Estimates, from a fitted model

Columns: ML-estimated melting temperature [K]; ML-estimated volume per atom [Å³ per atom]
K1.6Cs0.4HfBr6: 1006 33.9
Al2FeSe4: 1433 23.2
Rb3Ba2I4Br3: 888 42.7
RbS2: 664 30.3
Ag2TeO4: 982 14.01
Co5Ge2: 1288 11.60
Cu3I7Sb2Se3Tl4: 694 32.0
Cs1.8Rb0.2: 313 108.7
Ga2PtS4: 1347 20.7
AsRu2: 1643 14.13
MnSn: 1144 18.71
MgCd2: 716 21.2
KRbTe (Pnma): 1019 44.3
CeK3I6 (Fm-3m): 875 46.3
Na3PrCl6: 845 25.7
Li2MgGeSe4: 1045 23.9
ScTa: 2100 20.7
ZrFeAs: 1901 15.46
KLuF4: 1287 15.43
NbAl12Cu: 1155 16.30
Cs3In2I9 (P-3m1): 709 45.6
Al1.17Ga0.83O3: 1986 9.21
Ba2ScTlTe5: 1278 35.0
VZn13: 899 14.91